Estimated by a model fitted to DFT

Crystal	Space group	Case	Theory	Remark	Result
4H-SiC	-	substitutional magnesium on the carbon sublattice next to a hydrogen atom at an interstitial site	surrogate HSE06	-	neutral complex dissociation energy 3.13 eV
wurtzite AlN	-	Te on N's site next to Zr on Al's site	ML-estimated HSE06	shallow levels aren't counted	transition level for 0/-1 relative to the VBM 5.34 eV
monoclinic HfO2	P21/c	complex of a single Re atom replacing Hf and one Cd atom in place of a host Hf atom at nearest-neighbour separation	surrogate HSE06	shallow levels aren't counted	+2/+1 level, VBM-referenced 0.45 eV
alpha-Al2O3	R-3c	As_O-Mg_Al pair	estimated HSE06	shallow levels aren't counted	transition level below conduction band (+4/+3) 7.06 eV
tetragonal ZrO2	-	interstitially diffusing Ta in the +4 charge state	surrogate r2SCAN	-	migration barrier 2.29 eV
β-Si3N4	P63/m	nearest-neighbour configuration of Ge at a site normally held by Si and Ba occupying one Si site	ML-estimated HSE06	-	complex binding energy, Ba_Si(+2) + Ge_Si(0) → Ba_Si–Ge_Si(+2) 0.21 eV
beta-Ga2O3	C2/m	Mg on Ga's site next to Te on O's site	ML-estimated HSE06	-	complex binding energy, Mg_Ga(-1) + Te_O(+4) → Mg_Ga–Te_O(+3) 2.2 eV
wurtzite GaN	-	indium in place of one gallium atom paired with interstitial chromium	ML-estimated HSE06	-	binding energy of the +1 complex 0.1 eV